At the ML-r²SCAN with HSE06 band edges level, Si(001) covered by W5Si3, with W segregation (remark: this method failed a lab check) shows an electron barrier height of 0.60 eV.
At the ML-r²SCAN with HSE06 band edges level, WNi4 on AlGaN2(10-10) (remark: this method failed a lab check) shows an electron barrier height of 2.03 eV.
At the ML-r²SCAN with HSE06 band edges level, Si(111) covered by RhSn (remark: this method failed a lab check) shows an electron barrier height of 0.62 eV.
At the ML-r²SCAN with HSE06 band edges level, Si(111) covered by Hf5Ga3 (remark: this method failed a lab check) shows an electron barrier height of 0.37 eV.
According to ML-r²SCAN with HSE06 band edges, Ti3Ir on SiGe(001) (remark: this method failed a lab check) has an electron barrier height of 0.48 eV.
According to ML-r²SCAN with HSE06 band edges, CdS(000-1) covered by YGa2 (remark: this method failed a lab check) has an electron barrier height of 0.13 eV.
According to ML-r²SCAN with HSE06 band edges, InP(110) covered by ScP (remark: this method failed a lab check) has an electron barrier height of 0.36 eV.
According to ML-r²SCAN with HSE06 band edges, Zr2Ag on Si(001) (remark: this method failed a lab check) has an electron barrier height of 0.24 eV.